Estimates, from a fitted model

Columns: ML-estimated formation enthalpy [eV/atom]; ML-estimated bulk modulus [GPa]
GaH3BCl3: -0.76, 9
LaCu: -0.15, 47
K6Ba2Te3SBr20: -1.3, 15
Mg0.95Rh2.05O4: -1.5, 190
Co3Se4AsI: -0.34, 37
SrS6: -0.68, 20
W3N (Pm-3n): -0.13, 360
NSc2: -1.5, 120
K2FeGeSe4: -0.9, 23
Cu3AuS2: -0.21, 74
Ba3Ga4: -0.48, 32
BeS0.5Se0.5: -1.1, 100
Ni2PtS4: -0.44, 100
SmTe3: -1.0, 45
Ru0.4Au0.6: 0.23, 200
Cs2MoI6: -1.0, 12